Values estimated by a neural network (not calculations)

ML-r²SCAN run on indium protactinium bromide (In3PaBr7) (Cm) finished: electronic dielectric permittivity εel (r2SCAN meta-GGA) = 4.45
ML-r²SCAN and r²SCAN+rVV10 run on SrZnBr4 (I41/a) finished: optical permittivity ε_opt = 3.50
ML-HSE06 run on Rb2Ba3H5I4F3 (P-1) finished: optical permittivity ε_opt = 2.91
ML-r²SCAN run on MgSeF6 (P21/c) finished: optical permittivity ε_opt = 2.33
ML-HSE06 run on Ra3La(BO3)3 (R-3) finished: optical permittivity ε_opt = 3.12
ML-HSE06 run on AsBiS3 (Ima2) finished: optical permittivity ε_opt = 8.4
ML-HSE06, on the structure from r²SCAN+U run on K2Bi(IO3)5 (Aem2) finished: optical permittivity ε_opt = 3.65
ML-HSE06 run on As2O5 (P212121) finished: optical permittivity ε_opt = 3.19
ML-HSE06 run on lanthanum bismuth oxide (LaBiO3) (P21/m) finished: optical permittivity ε_opt = 4.53
ML-r²SCAN run on Th3Mg3ZrBe4N10 (P3) finished: optical permittivity ε_opt = 6.79
ML-r²SCAN run on LiSrHgInSe4 (I-4) finished: electronic dielectric permittivity εel (r2SCAN meta-GGA) = 6.48
ML-r²SCAN run on Sr2SiSe4 (Ama2) finished: electronic dielectric permittivity εel (r2SCAN meta-GGA) = 5.09
ML-r²SCAN run on potassium cesium beryllium oxide (K2Cs4Be2O5) (P42/mnm) finished: optical permittivity ε_opt = 3.03
ML-HSE06 run on SnSeS (P3m1) finished: optical permittivity ε_opt = 7.51
ML-HSE06 run on ordered Ba0.5Sr0.5MgTe2 (P2/m) finished: optical permittivity ε_opt = 6.43
ML-r²SCAN run on Li3Cl3W2O6F6 (R3m) finished: electronic dielectric permittivity εel (r2SCAN meta-GGA) = 2.49
ML-r²SCAN run on SrAc2Zn2Cd2O8 (I-42m) finished: electronic dielectric permittivity εel (r2SCAN meta-GGA) = 4.62
ML-r²SCAN run on calcium orthostannate (Pbca) finished: optical permittivity ε_opt = 3.59
ML-r²SCAN and r²SCAN+rVV10 run on barium lanthanum magnesium selenide (BaLa2MgSe5) (Pnma) finished: optical permittivity ε_opt = 6.66
ML-r²SCAN and r²SCAN+rVV10 run on Ba7Sr8YCu14AuS24 (P3m1) finished: optical permittivity ε_opt = 6.40
ML-HSE06 run on CsHS4 (P1) finished: optical permittivity ε_opt = 3.53
ML-r²SCAN and r²SCAN+rVV10 run on C2H6KN4O4P (Fdd2) finished: optical permittivity ε_opt = 2.51
ML-r²SCAN run on Mg2Ge3Pb4Br12Cl6 (P-1) finished: optical permittivity ε_opt = 4.47
ML-HSE06 run on BaSi(AsO4)2 (C2/m) finished: optical permittivity ε_opt = 2.90